crystal & symmetry & functional & imaginary part of the interband dielectric function at 3 eV \\
\hline
Ti$_{2}$NiRhCu$_{2}$Si$_{2}$ & Immm & ML-r2SCAN & 16.2 \\
Ca$_{5}$Pd & Cmmm & ML-r2SCAN & 2.63 \\
Y$_{2}$Ga$_{3}$PdAs$_{4}$ & P$\bar{4}$m2 & ML-r2SCAN & 15.9 \\
Ta2ZrLi & P4/mmm & ML-r2SCAN & 14.3 \\
Zr$_{2}$VB$_{8}$Mo$_{5}$W$_{6}$ & F$\bar{4}$3m & ML-r2SCAN & 19.7 \\
ScPd4O & Cmmm & ML-r2SCAN & 14.0 \\
CaPtN & P4$_{2}$/mmc & ML-r2SCAN & 5.12 \\
Sr$_{6}$Y$_{4}$Sc$_{2}$Te$_{9}$Se$_{3}$ & C2/m & ML-r2SCAN & 2.59 \\